Rough figures, taken from calculations and perturbed at random.

In the case of the interface of Si1−xGex (x = 0.8125) with Si1−xGex (x = 0.5) on Si0.5Ge0.5(001), the hole barrier from Si0.1875Ge0.8125 into Si0.5Ge0.5 from approximate HSE06 + SOC is 0.39 eV.
The value we adopt for the approximate dielectric-dependent hybrid + SOC hole barrier from LaGa0.5Sc0.5O3 into AgTa0.5Nb0.5O3 of the interface of LaGaxSc1−xO3 (x = 0.5) with AgTaxNb1−xO3 (x = 0.5) on LaGa0.5Sc0.5O3(001) is about -0.51 eV.
With exchange and correlation described by approximate HSE06 + SOC, the hole barrier from Al0.75Ga0.25As0.75Sb0.25 into Ge for the interface of Al0.75Ga0.25As0.75Sb0.25 with Ge on Ge(110) is -0.73 eV.
Result for the interface of Ge with Hg0.1875Zn0.5625Mg0.25S on Ge(110), approximate HSE06 + SOC level, hole barrier from Ge into Hg0.1875Zn0.5625Mg0.25S: 1.88 eV.
With approximate HSE06 + SOC, the hole barrier from In0.1875Al0.8125As into AlP for the interface of InxAl1−xAs (x = 0.1875) with AlP on GaAs(001) is about 0.59 eV.
Result for the interface of AlAs1−xSbx (x = 0.75) with InxAl1−xAs (x = 0.4375) on InP(001), approximate HSE06 + SOC level, hole barrier from AlAs0.25Sb0.75 into In0.4375Al0.5625As: about 0.6 eV.
We report the approximate dielectric-dependent hybrid + SOC hole barrier from β-Al0.25Ga1.75O3 into β-Ga2O3 for the interface of β-(AlxGa1−x)2O3 (x = 0.125) with β-Ga2O3 on β-Al0.5Ga1.5O3(001) (remark: this method failed a lab check: barrier for holes) as about 0.0 eV.
Estimated hole barrier from Al0.4375Ga0.5625As0.25P0.75 into Al0.9375Ga0.0625P for the interface of Al0.4375Ga0.5625As0.25P0.75 with AlxGa1−xP (x = 0.9375) on In0.3125Ga0.6875P(001) (approximate HSE06 + SOC): 0.50 eV.
In approximate HSE06 + SOC, the hole barrier from ZnSe into MgS0.9375Se0.0625 associated with ZnSe/MgS0.9375Se0.0625 on Hg0.0625Mg0.9375S(110) is about 1.51 eV.
This section concerns the interface of KTaO3 with K0.5Na0.5Ta0.75Nb0.25O3 on SrTiO3(001), whose hole barrier from KTaO3 into K0.5Na0.5Ta0.75Nb0.25O3 in approximate dielectric-dependent hybrid + SOC is -0.2 eV.
Approximate HSE06 + SOC puts the hole barrier from AlAs0.875P0.125 into Al0.6875Ga0.3125As for AlAs0.875P0.125/Al0.6875Ga0.3125As on GaAs(001) at about -0.2 eV.
We consider the interface of CaxPb1−xSnO3 (x = 0.5) with SrZrO3 on PrScO3(001), for which the approximate dielectric-dependent hybrid + SOC hole barrier from Ca0.5Pb0.5SnO3 into SrZrO3 is 1.28 eV.
